Estimates from a network trained on simulations.

compound & functional & remark & ideal work of separation (W$_{sep}$) [J/m^2] \\
\hline
Ir (001) in contact with B-ended AlB$_2$ (0001) & ML-r2SCAN+rVV10 & this method failed a lab check & 5.1 \\
Sc (0001) in contact with N-ended Ta$_2$N (11$\bar{2}$1) & ML-r2SCAN+rVV10 & this method failed a lab check & 3.9 \\
Cu$_3$Au (111) in contact with W$_2$C (111) & ML-r2SCAN+rVV10 & this method failed a lab check & 3.0 \\
CuAu (101) in contact with YVO$_4$ (110) & ML-r2SCAN+rVV10 & this method failed a lab check & 0.6 \\
Sb (0001) in contact with NbC (110) & ML-r2SCAN+rVV10 & this method failed a lab check & 1.7 \\
Pt (111) in contact with NiGe (011) & ML-r2SCAN+rVV10 & this method failed a lab check & 3.2 \\
Os (0001) in contact with NbSi$_2$ (0001) & ML-r2SCAN+rVV10 & this method failed a lab check & 5.3 \\
Cr (110) in contact with MgO (110) & ML-r2SCAN+rVV10 & this method failed a lab check & 2.5 \\
Ag (111) in contact with MgF$_2$ (101) & ML-r2SCAN+rVV10 & this method failed a lab check & 0.4 \\
TiAl (101) in contact with WSi$_2$ (101) & ML-r2SCAN+rVV10 & this method failed a lab check & 3.6 \\
Bi(0001) on MoN(10−10) (δ-MoN structure) & ML-r2SCAN+rVV10 & this method failed a lab check & 0.6 \\
Ni(111) on TaB(111) (CrB structure) & ML-r2SCAN+rVV10 & this method failed a lab check & 4.8 \\